Surrogate-model predictions

ML-r2SCAN+rVV10 predicts that I-42m V3S (110) on a P6/mmm TiB2 (10-12) substrate has a work per unit area to separate the interface into two free surfaces of 4.21 J/m².
ML-r2SCAN+rVV10 gives Pm-3m ScPt (110) on a Pnma MoO3 (100) substrate (remark: this method failed a lab check: work of separation) a work per unit area to separate the interface into two free surfaces of 2.43 J/m².
ML-r2SCAN+rVV10 predicts that Pt (111) bonded to MoO2 (010) (tugarinovite type) (remark: this method has passed no lab check, and failed one on pairs that react) has a reversible work per unit area to separate the interface into two free surfaces of 0.91 J/m².
ML-r2SCAN+rVV10 gives P63/mmc Cd(0001) on I41/a CaMoO4(001) (remark: this method failed a lab check: work of separation) a work per unit area to separate the interface into two free surfaces of 0.47 J/m².
ML-r2SCAN+rVV10 gives Pnma SrZrO3 (010) on a P4/nmm BiOF (001) substrate a work per unit area to separate the interface into two free surfaces of 0.87 J/m².
ML-r2SCAN+rVV10 gives P63/mcm Y5Si3(10-10) on I4/mmm K2UO4(001) (remark: this method failed a lab check: work of separation) a work per unit area to separate the interface into two free surfaces of 1.13 J/m².
ML-r2SCAN+rVV10 predicts that R-3m CsICl2(10-11) on Fm-3m CaTe(100) has a work per unit area to separate the interface into two free surfaces of 0.72 J/m².
ML-r2SCAN+rVV10 gives Fm-3m LaP(100) on Fm-3m KCl(100) a work per unit area to separate the interface into two free surfaces of 0.62 J/m².
ML-r2SCAN+rVV10 predicts that R-3m CsICl2 (01-12) on a P4_2/mnm NiF2 (101) substrate has a work per unit area to separate the interface into two free surfaces of 0.31 J/m².
ML-r2SCAN+rVV10 predicts that P6_3/mmc Hf2S (0001) on a R32 Ni3S2 (10-11) substrate has a work per unit area to separate the interface into two free surfaces of 3.77 J/m².
ML-r2SCAN+rVV10 predicts that Na (110) bonded to MgSiN2 (100) (β-NaFeO2 type) (remark: this method failed its lab check) has a reversible work per unit area to separate the interface into two free surfaces of 1.06 J/m².
ML-r2SCAN+rVV10 predicts that Pmc2_1 ScAlN2 (100) [wurtzite (11-20)] on a Fm-3m Ba2MgWO6 (111) substrate has a work per unit area to separate the interface into two free surfaces of 1.71 J/m².